| Compound | Space group | System | Theory | Remark | Result |
|---|---|---|---|---|---|
| amorphous (SiO2)0.66(MgO)0.18(CaO)0.16 | - | - | ML-r²SCAN | a learned potential made the glass | ε(0) 6.33 |
| amorphous CaTiO3 on GaAs | - | - | ML-r²SCAN with hybrid band edges | a learned potential made the glass; this method failed a lab check | CBO (barrier for electrons) 1.52 eV |
| lithium metavanadate (LiVO3) | Cc | - | ML-r²SCAN | - | r2SCAN high-frequency relative permittivity 3.15 |
| Ta(111) contact to ML MoSi2N4 | - | - | ML-r²SCAN+rVV10 | - | unrelaxed separation energy per unit area 0.61 J/m2 |
| Pu(OH)N | P2_1/c | (012) slab, from the bulk band edges | ML-r²SCAN+rVV10 | - | ionization potential 4.28 eV |
| LiNbO3-type magnesium metastannate | - | - | ML-r²SCAN | - | static dielectric constant 10.8 |
| amorphous (SnO2)0.6(TeO2)0.31(ZrO2)0.09 | - | - | ML-r²SCAN+rVV10 | a learned potential made the glass | formation energy relative to the pure elements -1.75 eV atom⁻¹ |
| amorphous Fe43Hf20B9P28 (at.%) | - | - | ML-r²SCAN | a learned potential made the glass | formation energy relative to the pure elements -0.40 eV atom⁻¹ |
| Sc2Se | Cmcm | (001) surface | ML-r²SCAN | - | work function 3.32 eV |
| Y3Tc/a-ZrO2 interface | - | - | ML-r²SCAN | a learned potential made the glass | unrelaxed interfacial separation energy per unit area 4.12 J/m2 |
| Ag5Al3 | Amm2 | (001) slab | ML-r²SCAN | - | specific surface energy 0.87 J/m2 |
| Sc2SrInN | P4/mmm | - | ML-r²SCAN | - | G-modulus 64 GPa |